Estimates from a network trained on simulations for known or invented materials.

ML-r2SCAN meta-GGA run on Cu2IrAl [#123] finished: magnitude of the spin polarisation P at the Fermi energy = 3.4 %
ML-r2SCAN meta-GGA run on Mo2Cu2C [#194] finished: ħω of the lowest plasmon = 14.4 eV
ML-r²SCAN+U shifted to the HSE06 gap run on MnCuGeBi2PdO9 [#14] finished: V-number = 9.3
ML-r2SCAN meta-GGA run on Bi4SnSi5O18 [#6], (001) facet finished: mean in-plane tensile surface stress = -0.27 N/m
ML-r²SCAN shifted to the HSE06 gap run on KRe2AgO2F12 [#14] finished: n_∞ = 1.71
ML-r2SCAN meta-GGA run on Hf2Ta2Fe3C4 [Cmmm] finished: DFT+SOC formation energy = -0.52 eV/atom
ML-r2SCAN meta-GGA run on Sc3C2Ge3 [Cmcm] finished: ε_2 at 2 eV excluding the intraband (Drude) term = 16.5
ML-r2SCAN meta-GGA run on La5Ge2N2 [#55] finished: spectral width of the hyperbolic regime = 0.000 eV
ML-r²SCAN+SOC run on P2SeS2 [#166] finished: spin-splitting coefficient α for conduction electrons = 0.0000 eV Å
ML-r2SCAN meta-GGA run on TiV6Mo2 [C2/m] finished: bulk modulus = 173 GPa
ML-r²SCAN+U run on Mn2ScTaO6 [#14] finished: stiffness coefficient c33 = 294 GPa
ML-r²SCAN+rVV10 run on amorphous GeSiTeSe (atomic ratio Ge:Si:Te:Se = 22:31:5:42) (remark: a learned potential made the glass) finished: average coordination number Z = 3.0
ML-r2SCAN meta-GGA run on CrAuGa2 [#123] finished: reflectance (λ = 650 nm) = 58.4 %
ML-r²SCAN+U shifted to the HSE06 gap run on MnSc2TiO6 [#146] finished: lowest photon energy with direct absorption coefficient α_dir ≥ 10 μm⁻¹ = 3.90 eV
ML-r2SCAN meta-GGA run on Co2Cd7Au2 [C2/m] finished: charge-current spin polarization P_j = 58 %
ML-r²SCAN+rVV10 run on MnBiSe2At [C2/m] finished: estimated derivative of the smallest direct gap with respect to ln V = -0.71 eV
ML-r2SCAN meta-GGA run on ScMgAgAu [#216] finished: reflectance at the dip = 35.1 %
ML-r2SCAN meta-GGA run on ScF7 [#225] finished: volume per atom = 17.9 Å³/atom
ML-r2SCAN meta-GGA run on Ba7Hf2MgNbFe [#215] finished: Debye sound velocity v_D = 1.61 km/s
ML-r²SCAN+U run on Mg3Ti3O8 [#5] finished: ΔE to next CB = 0.06 eV
ML-r²SCAN+rVV10 and r²SCAN run on Al6Bi2Te9S3 [P21/c] finished: hole polaron binding energy = 32 meV
ML-r2SCAN meta-GGA run on Ag2ZnGeS4 [#82] finished: phonon free energy at 600 K = -162 meV per atom
ML-r²SCAN+rVV10 and r²SCAN run on BiCu2SbS4 [#8] finished: highest longitudinal piezoelectric coefficient g = 110 mV m/N
ML-r²SCAN with HSE06 band edges run on scandium dihydride/AlGaN2(0001) contact (remark: this method failed a lab check) finished: Schottky barrier Φ_p = 3.10 eV